These calculated values have been blurred a little, so none is exact.

The short answer is that the approximate r2SCAN+rVV10 with HSE06 band edges valence band lineup (As<sub>2</sub>Te<sub>3</sub> measured from SrZn<sub>2</sub>P<sub>2</sub>) for monoclinic As<sub>2</sub>Te<sub>3</sub> (001)/trigonal SrZn<sub>2</sub>P<sub>2</sub> (0001) is -0.03 eV.
For 1L-MoSeTe/1L-HfS<sub>2</sub> (remark: unreliable, as it has next to no gap; this method failed a lab check: barrier for holes), approximate r2SCAN+rVV10 with HSE06 band edges gives the valence band lineup (HfS<sub>2</sub> measured from MoSeTe) as -1.62 eV.
The short answer is that the approximate HSE metastable transition level (5+/4+) below E<sub>c</sub> for the (C<sub>O</sub> + Ca<sub>Al</sub>) complex in alpha-aluminum(III) oxide (remark: C_O–Ca_Al(+5) may not be converged) is 5.47 eV.
Applied to C on S's site next to a vacancy of Mo in 2H-MoS2 (P63/mmc) (remark: C_S–v_Mo can rearrange into a lower defect), approximate r²SCAN gives the acceptor level (0/-) above E<sub>v</sub> as about 0.33 eV.
System: tetragonal Si<sub>3</sub>Ge (112) [diamond structure (110)]/mullite-type Bi<sub>2</sub>Al<sub>4</sub>O<sub>9</sub> (010); functional: approximate r2SCAN+rVV10 with HSE06 band edges; conduction band lineup (Si<sub>3</sub>Ge measured from Bi<sub>2</sub>Al<sub>4</sub>O<sub>9</sub>): 0.3 eV.
Property: barrier height Φ<sub>Bp</sub>; system: Ti3Fe on amorphous ZrO2 (remark: a learned potential made the glass; doubtful); approximate r2SCAN with HSE06 band edges value: 3.98 eV.
